# Neural-network predictions for real and hypothetical materials (not simulated directly)

Ba4PaBeAs5 (C2/m); ML-r2SCAN+rVV10; shear modulus: 24.8 GPa
CuPd2 (I41/amd); ML-r2SCAN meta-GGA; shear modulus: 50 GPa
Sr6Mg4GeAu2S13 (I-4); ML-r2SCAN meta-GGA; shear modulus: 23.1 GPa
MgCoNi (Amm2); ML-r2SCAN+rVV10; shear modulus: 64 GPa
YTi4Zn3Ge4N4 (P6_3mc); ML-r2SCAN meta-GGA; shear modulus: 81 GPa
BaYAgTe3 (Pnma); ML-r2SCAN+rVV10; shear modulus: 20.2 GPa
ludwigite-type Ni2GaO2(BO3); ML-r2SCAN+U; shear modulus: 88 GPa
Gd2Nb2O7 (Fd-3m); ML-r2SCAN meta-GGA; shear modulus: 86 GPa